Machine-learning estimates, not calculations

formula  functional  remark  result
Pm-3m SrHg(100) on Fm-3m Li2Te(111)  estimated r2SCAN+rVV10  this method failed a lab check: work of separation  interface separation energy 0.66 J/m2
NbP(001) (I41md)/Hf3AlN(001) (Cmcm) stack  estimated r2SCAN+rVV10  -  interface separation energy 3.91 J/m2
HfIr3(100) (Pm-3m)/Ni3Sn4(001) (C2/m) stack  estimated r2SCAN+rVV10  -  interface separation energy 4.68 J/m2
Tb(10-10) (P63/mmc)/KAlF4(001) (P4/mbm) stack  estimated r2SCAN+rVV10  this method failed a lab check: work of separation  interface separation energy 0.37 J/m2
Fd-3m YRh2(100) on P63/mmc V2AlC(0001)  estimated r2SCAN+rVV10  -  interface separation energy 4.13 J/m2
TiN(100) (Fm-3m)/ZrC(100) (Fm-3m) stack  estimated r2SCAN+rVV10  -  interface separation energy 1.4 J/m2
Zn(0001) on Sr-ended SrZrO3(101) (orthorhombic perovskite structure)  estimated r2SCAN+rVV10  this method failed a lab check: a work of adhesion's change between two substrates  work of interfacial separation per unit area 0.89 J/m2
Ba2ZnAs2(110) (Ibam)/ZrSe2(0001) (P-3m1) stack  estimated r2SCAN+rVV10  -  interface separation energy 0.62 J/m2
Fm-3m ZrN(100) on I4/mcm Hf2Si(001)  estimated r2SCAN+rVV10  -  interface separation energy 3.35 J/m2
TiAl(110) (P4/mmm)/Ir(111) (Fm-3m) stack  estimated r2SCAN+rVV10  -  interface separation energy 5.3 J/m2
P213 RuSi(110) on Fm-3m K2Te(110)  estimated r2SCAN+rVV10  -  interface separation energy 0.86 J/m2
NbP(001) (I41md)/BaZnOS(010) (Cmcm) stack  estimated r2SCAN+rVV10  this method failed a lab check: work of separation  interface separation energy 1.42 J/m2
MoGe2(001) (Pnma)/V2MoO8(010) (Cmm2) stack  estimated r2SCAN+rVV10  this method failed a lab check: work of separation  interface separation energy 2.08 J/m2
WB(001) (I41/amd)/FeGa3(101) (P42/mnm) stack  estimated r2SCAN+rVV10  this method failed a lab check: work of separation  interface separation energy 3.24 J/m2
CuAu(101) bonded to Al2O3(0001) (corundum structure)  estimated r2SCAN+rVV10  this method failed a lab check: a work of adhesion's change between two substrates  work of interfacial separation per unit area 1.19 J/m2
RbAlF4(100) (P4/mbm)/Li2PdO2(011) (Immm) stack  estimated r2SCAN+rVV10  -  interface separation energy 0.56 J/m2